Predictions of a model fitted to DFT for materials that may not exist (not calculations)

At the ML-r2SCAN+U and PBEsol+U level, SnNiZnO4 in Imma, No. 74 shows a high-frequency dielectric constant of 4.46. According to ML-r2SCAN meta-GGA, AgSi2Sb3 in Pm, No. 6 has a rigidity modulus of 24.2 GPa. At the ML-HSE06 hybrid DFT level, GaPrB2O6 in P21/m, No. 11 shows an enthalpy of formation of -2.68 eV atom⁻¹. At the ML-HSE06 hybrid DFT level, LiLu2NbO6 in P21/c shows an estimated band gap of 5.26 eV. At the ML-r2SCAN+U level, neutral V_Ca in Fe4CaO7 in P63/m, No. 176 (calcium-rich environment) shows an energy of formation of 9.02 eV. At the ML-r2SCAN meta-GGA level, CoGa3 on an aluminum phosphide (001) substrate shows an interfacial energy γ of 0.97 J m-2. At the ML-r2SCAN meta-GGA level, Sc24Fe3Cu15Pt5W in C2/m shows an enthalpy of formation of -0.42 eV atom⁻¹. According to ML-r2SCAN with hybrid band edges, the a-B0.8Ti0.2O1.6/silicon interface (remark: a learned potential made the glass; this method failed a lab check) has an electron barrier height of 1.62 eV. According to an ML model of a learned potential, amorphous Al49Si43Ti8 oxynitride with 12% N has a density (d) of 2.70 g/cm3. According to ML-HSE06 hybrid DFT, Si_Al in silver aluminum sulfide (AgAlS2) in I-42d, No. 122 (remark: further charges may be stable) has a (+/0) CTL above the VBM of 2.90 eV. According to ML-r2SCAN+rVV10, the (0001) surface of BiCuP2Se6 in R-3 has an E_vac − E_VBM of 5.81 eV. At the ML-r2SCAN meta-GGA level, Hf4Zn4Cd2Ba7O21 in I-4m2, No. 119 shows an enthalpy of formation of -2.82 eV atom⁻¹. According to ML-r2SCAN with HSE06 band edges, V_Sm in Al2SmPrO6 in R32, No. 155 (in the growth environment that most promotes this defect) (remark: further charges may be stable) has a formation energy with the Fermi level at midgap of 0.15 eV. At the ML model of the study of a defect (r2SCAN, against HSE06's band edges) level, Si_Al in Al4As3P in I41/amd, No. 141 (remark: further charges may be stable) shows a defect formation enthalpy at mid-gap E_F under the growth conditions most favourable to the defect of 0.24 eV. At the ML-r2SCAN meta-GGA level, Pt2Ge on ZnO(0001) shows an interfacial energy γ of 1.01 J m-2. At the ML-r2SCAN meta-GGA level, the Si_Sr–Sr_Si double antisite in Sr3Si11 in Imm2, No. 44 (charge: 0) shows a formation energy of a close antisite pair of 2.64 eV. According to ML-HSE06 with spin–orbit coupling, the Si0.6875Ge0.3125/Si0.21875Ge0.6875Sn0.09375 heterojunction, pseudomorphic on Si0.75Ge0.25(001) (remark: this method failed a lab check) has a conduction band lineup (second layer measured from the first layer) of 0.14 eV. At the ML-r2SCAN+U level, Na3CdC2O6Cl in Fd-3, No. 203 (300 K) shows an isotopically pure lattice thermal conductivity of 1.16 W/(m·K). At the ML-r2SCAN meta-GGA level, GaNi9B8 in Cmcm, No. 63 shows a Drude plasma energy ħΩ_p of 2.70 eV. According to ML-r2SCAN meta-GGA, a (100) slab of rubidium ferrite (RbFeO2) in P21, No. 4 has an E_vac − E_VBM of 3.27 eV. According to ML-HSE06 hybrid DFT, C15H12N2O in P21, No. 4 has a high-frequency dielectric constant of 3.02. At the ML model of a learned potential level, amorphous Si64Ta19Sr17 oxide shows a density (d) of 3.68 g/cm3. At the ML-HSE06 with spin–orbit coupling level, the In0.875Al0.125P/aluminum antimonide heterojunction, pseudomorphic on In0.82Al0.18As(001) (remark: this method failed a lab check) shows a valence band lineup (first layer measured from the second layer) of -0.69 eV. At the ML-HSE06 hybrid DFT level, La_Sr in W2Sr3O9 in C2/c, No. 15 (remark: further charges may be stable) shows a (+/0) CTL above the VBM of 3.81 eV.